# A fitted model's guesses (not calculations)

When the interface between potassium(110) and rhombohedral MoB2-structured molybdenum diboride (01−12) is calculated with ML-r2SCAN+rVV10 (remark: this method failed a lab check), the ideal work of separation is 1.30 J/m2. When In(101) on HfGeO4(001) (scheelite structure) is calculated with ML-r2SCAN+rVV10 (remark: this method failed a lab check), the ideal work of separation is 0.46 J/m2.